Machine-learning estimates, not calculations

{"formula": "rutile SnO2", "case": "single O vacancy in the first coordination shell of Cd at a site normally held by Sn", "xc": "surrogate HSE06", "neutral-state association energy [eV]": 5.25}
{"formula": "w-AlN", "case": "S on the N site beside Fe in place of one Al atom", "xc": "ML-predicted HSE06", "energy released by the reaction Fe_Al(0) + S_N(+1) → Fe_Al–S_N(+1) [eV]": 0.25}
{"formula": "α-quartz SiO2", "case": "Zn on Si's site next to a vacancy of O", "xc": "ML-predicted HSE06", "binding energy for Zn_Si(-1) + v_O(0) → Zn_Si–v_O(-1) [eV]": 3.25}
{"formula": "zinc-blende GaP", "case": "Sn on the Ga sublattice directly beside Y occupying one Ga site", "xc": "ML-estimated HSE06", "binding energy (positive if they attract) (Sn_Ga(+1) + Y_Ga(0) → Sn_Ga–Y_Ga(+1)) [eV]": 0}
{"formula": "polar orthorhombic HfO2", "case": "nearest-neighbour pair of the V_Hf defect and one N atom in place of a host O atom", "xc": "surrogate HSE06", "complex binding energy, N_O(-1) + v_Hf(-2) → N_O–v_Hf(-3) [eV]": 1.45}
{"formula": "3C-SiC", "sg": "F-43m", "case": "beryllium replacing a silicon atom next to substitutional tin on the carbon sublattice", "xc": "surrogate HSE06", "energy released by the reaction Be_Si(0) + Sn_C(+2) + h⁺ → Be_Si–Sn_C(+3) [eV]": 3.25}
{"formula": "β-Si3N4", "sg": "P63/m", "case": "P_Si-Fe_i complex", "xc": "ML-estimated HSE06", "binding energy (positive if they attract) (P_Si(-2) + Fe_i(0) → P_Si–Fe_i(-2)) [eV]": 2.33}
{"formula": "zinc-blende GaAs", "case": "Sc on Ga's site next to Ti on Ga's site", "xc": "ML-predicted HSE06", "binding energy for Sc_Ga(0) + Ti_Ga(0) → Sc_Ga–Ti_Ga(0) [eV]": 0.04}
{"formula": "wurtzite ZnO", "case": "Hf_Zn-Hf_Zn pair", "xc": "ML-estimated HSE06", "binding energy of the neutral pair [eV]": -1.15}
{"formula": "2H-WS2", "sg": "P63/mmc", "case": "Re substituting for W paired with a vacant W site", "xc": "estimated HSE06", "binding energy (positive if they attract) (Re_W(+1) + v_W(-2) → Re_W–v_W(-1)) [eV]": 1.18}
{"formula": "bixbyite In2O3", "sg": "Ia-3", "case": "nearest-neighbor pair of a silicon atom occupying an indium site and an arsenic atom occupying an oxygen site", "xc": "ML-estimated HSE06", "fixed-charge binding energy for As_O(+1) + Si_In(+1) → As_O–Si_In(+2) [eV]": 1.13}
{"formula": "wurtzite GaN", "case": "nearest-neighbour configuration of the Mn-on-Ga substitution and one Cl atom in an interstitial position", "xc": "estimated HSE06", "binding energy (positive if they attract) (Mn_Ga(+1) + Cl_i(+1) → Mn_Ga–Cl_i(+2)) [eV]": 0.39}
{"formula": "θ-Al2O3", "case": "complex of Ga at an Al site and Ti substituting for Al", "xc": "ML-HSE06", "binding energy (Fermi level at the conduction band's bottom) [eV]": 0.09}
{"formula": "diamond-cubic Ge", "sg": "Fd-3m", "case": "complex of Be at a Ge site and C at a Ge site", "xc": "ML-estimated HSE06", "reaction energy gain for Be_Ge(-2) + C_Ge(0) → Be_Ge–C_Ge(-2) [eV]": 0.05}
{"formula": "HfZrO4", "sg": "Pc", "case": "complex of carbon on the oxygen site and zinc on the hafnium site, an ordered alloy", "xc": "ML-HSE06", "binding energy of the pair in charge state -4 [eV]": -0.41}
{"formula": "baddeleyite (ZrO2)", "case": "Ta substituting for Zr beside Li at a Zr site", "xc": "ML-HSE06", "neutral-state association energy [eV]": 3.84}
{"formula": "diamond cubic Si", "case": "nearest-neighbor pair of interstitial Ni and interstitial Fe", "xc": "surrogate HSE06", "energy released by the reaction Fe_i(0) + Ni_i(0) → Fe_i–Ni_i(0) [eV]": 0.18}
{"formula": "β-Ga2O3", "case": "Ge replacing a Ga atom next to an extra, interstitial Ga atom", "xc": "surrogate HSE06", "binding energy of the complex formed via Ge_Ga(+1) + Ga_i(+3) → Ge_Ga–Ga_i(+4) [eV]": -1.07}
{"formula": "tetragonal SrTiO3", "case": "Mg substituting for Ti paired with Mo replacing a Ti atom", "xc": "ML-HSE06", "pair binding energy at total charge 0 [eV]": 0.18}
{"formula": "CuAu-I ordered InGaAs2", "sg": "P-4m2", "case": "Ag on Ga's site next to Na on Ga's site, an ordered alloy", "xc": "ML-estimated HSE06", "association energy for Ag_Ga(-1) + Na_Ga(-1) → Ag_Ga–Na_Ga(-2) [eV]": 0.13}
{"formula": "anatase TiO2", "case": "Ta_Ti substitution beside Al on the Ti site", "xc": "ML-predicted HSE06", "binding energy evaluated at the conduction band's bottom [eV]": 0.11}
{"formula": "zinc-blende InP", "sg": "F-43m", "case": "Ga on the In site paired with interstitial Co", "xc": "surrogate HSE06", "fixed-charge binding energy (q = +2) [eV]": 0.12}
{"formula": "cubic BN", "case": "nearest-neighbour pair of Mn occupying one B site and Y at a site normally held by B", "xc": "estimated HSE06", "binding energy associated with Mn_B(+1) + Y_B(0) → Mn_B–Y_B(+1) [eV]": 0.62}
{"formula": "zinc-blende ZnTe", "case": "Ga replacing a Zn atom paired with N on the Te site", "xc": "ML-predicted HSE06", "binding energy (positive if they attract) (Ga_Zn(+1) + N_Te(-1) → Ga_Zn–N_Te(0)) [eV]": 0.6}